Estimates for ideal, clean interfaces

* YPt$_3$(100) [Pm-3m]/RbF(100) [Fm-3m] junction: estimated r2SCAN+rVV10 (remark: this method failed a lab check: work of separation) work of separation 1 J/m²
* Pnnm PtGe2(110) on Fdd2 Y3Ge5(001): estimated r2SCAN+rVV10 work of separation 1.74 J/m²
* CoGa(110) [Pm-3m]/Cs(110) [Im-3m] junction: estimated r2SCAN+rVV10 work of separation 0.93 J/m²
* Fe$_3$Al(100) [Fm-3m]/W(110) [Im-3m] junction: estimated r2SCAN+rVV10 work of separation 4.82 J/m²
* Ag(111) on Sn-ended SrSnO3(010) (orthorhombic perovskite structure): estimated r2SCAN+rVV10 (remark: this method failed a lab check: a work of adhesion's change between two substrates) work of separation 1.19 J/m²
* Ag$_3$Sn(001) [Pmmn]/SrCaSi(100) [Pnma] junction: estimated r2SCAN+rVV10 (remark: this method failed a lab check: work of separation) work of separation 1.33 J/m²
* La(001) in contact with rock salt-structured HfC(110): estimated r2SCAN+rVV10 (remark: this method has passed no lab check, and failed one on pairs that react) work of separation 3.62 J/m²
* Pnna BiTaO4(010) on C2/c SnNb2O6(001): estimated r2SCAN+rVV10 work of separation 0.61 J/m²
* Ca(111) in contact with rutile-structured IrO$_2$(101): estimated r2SCAN+rVV10 (remark: this method has passed no lab check, and failed one on pairs that react) work of separation 3.94 J/m²
* TiAl$_3$(001) [I4/mmm]/GaAs(100) [F-43m] junction: estimated r2SCAN+rVV10 (remark: this method failed a lab check: work of separation) work of separation 2.58 J/m²
* PtSn(10-10) [P6$_3$/mmc]/TaN(10-10) [P-6m2] junction: estimated r2SCAN+rVV10 work of separation 1.1 J/m²
* YGa$_2$(10-11) [P6/mmm]/MoSi$_2$(101) [I4/mmm] junction: estimated r2SCAN+rVV10 work of separation 2.39 J/m²